Estimated by a model fitted to DFT

{"compound": "α-aluminum(III) oxide", "space_group": "#167", "system": "tin-on-aluminum substitution next to a fluorine-on-oxygen substitution", "method": "ML-estimated HSE06", "remark": "shallow levels aren't counted", "ε(+2/0) − Ev [eV]": 4.84}
{"compound": "β-trisilicon tetranitride", "space_group": "#176", "system": "beryllium-on-silicon substitution next to an aluminum-on-silicon substitution", "method": "ML-HSE06", "pair binding energy (Al_Si⁻¹ + Be_Si⁻² → (Al_Si-Be_Si)⁻³, > 0 is attractive) [eV]": -1.29}
{"compound": "HfO2", "space_group": "Pca21", "system": "Be on Hf's site next to Zr on Hf's site", "method": "surrogate HSE06", "remark": "shallow levels aren't counted", "ε(+1/0) − Ev [eV]": 0.9}
{"compound": "α-SnO", "space_group": "P4/nmm", "system": "Si on Sn's site next to W on Sn's site", "method": "surrogate HSE06", "pair binding energy (Si_Sn⁰ + W_Sn⁺¹ → (Si_Sn-W_Sn)⁺¹, > 0 is attractive) [eV]": 0.03}
{"compound": "wurtzite AlN", "space_group": "P63mc", "system": "B on Al's site next to Fe on Al's site", "method": "ML-predicted HSE06", "remark": "shallow levels aren't counted", "Ec − ε(+1/0) [eV]": 4.89}
{"compound": "elemental silicon", "system": "interstitial vanadium next to antimony at a substitutional site", "method": "surrogate HSE06", "pair binding energy (Sb_Si⁺¹ + vanadiumᵢ⁰ → (Sb_Si-vanadiumᵢ)⁺¹, > 0 is attractive) [eV]": 0.15}
{"compound": "beta-gallium sesquioxide", "system": "hafnium-on-gallium substitution next to a carbon-on-gallium substitution", "method": "ML-estimated HSE06", "pair binding energy (C_Ga⁺¹ + Hf_Ga⁺¹ → (C_Ga-Hf_Ga)⁺², > 0 is attractive) [eV]": 0.06}
{"compound": "cubic diindium trioxide", "system": "phosphorus-on-indium substitution next to a germanium-on-indium substitution", "method": "ML-HSE06", "pair binding energy (Ge_In⁺¹ + P_In⁰ → (Ge_In-P_In)⁺¹, > 0 is attractive) [eV]": 0.36}